{"formula": "Hg₂CdTe₂S", "sg": "Cmc2₁", "case": "K interstitial", "xc": "an ML model of the study of a defect (r2SCAN+rVV10, against HSE06's band edges)", "remark": "further charges may be stable", "defect formation energy for a midgap Fermi level, minimized over the allowed atomic chemical potentials [eV]": 0.7}
{"formula": "Rh(111) on a TiSi-terminated Mn5Si3-structured Ti₅Si₃(0001) substrate", "xc": "ML-r2SCAN+rVV10", "remark": "this method failed a lab check", "interface separation energy [J/m²]": 5.1}
{"formula": "amorphous aluminum silicon yttrium oxide (Si/(Al+Si+Y) = 0.42, Y/(Al+Si+Y) = 0.1)", "xc": "ML-r²SCAN", "remark": "a learned potential made the glass", "total dielectric constant (electronic + ionic)": 7.0}
{"formula": "Sr₃ScTi₂O₈", "sg": "P1", "xc": "ML-r2SCAN+U", "effective hole mass [m_e]": 4}